Estimates, from a fitted model

ML-estimated bandgap [eV]
Zn0.99Cu0.01O (zinc copper oxide): 3.2
FeRu2O5: 0.77
Al4SiN4: 4.9
SbO0.89N0.03P0.97: 1.7
Fe1.2B0.8O3 (#229): 2.4
BiErMo2O9 (bismuth erbium molybdenum oxide): 2.8
La2Tl2Sb2S9: 1.8
CsGeS4Y: 3.3
Li2SiPbS4: 2.6
Li0.05Cu0.15CdP2 (lithium copper cadmium phosphide): 1.3
Cd0.9GaHg0.1SbSe: 0.9
Tl4CdI4.5Cl1.5 (P4/mnc): 2.9
LaCuSCl2: 2.9
Mo2S0.4O0.6Br2 (#63): 1.6
RbGa2AgSe4 (rubidium gallium silver selenide): 1.9
Sc0.16Ga0.84N (scandium gallium nitride): 3.5
In0.6Ga0.4P (indium gallium phosphide): 1.8
NaTlSe2 (sodium thallium selenide): 1.5
In2Bi3S7I: 1.6
VFe2O5: 1.4
mercury monohydride (HgH): 2.4
SbS0.2O0.8I: 2.0
Te0.94S0.06: 0.44
ordered Sr1.25Ba0.75Si: 0.9
Ba0.8Cd0.2S (barium cadmium sulfide): 3.1
HfTeO: 1.2
Ba2P2Se5: 2.0
RbCd(BiO2)3: 2.7
GeTlSe2: 1.4
Ce3MnS8: 1.7
Y3Au0.85Tb0.15O6 (yttrium gold terbium oxide): 2.7
CoC2Se0.1S1.9N2: 3.1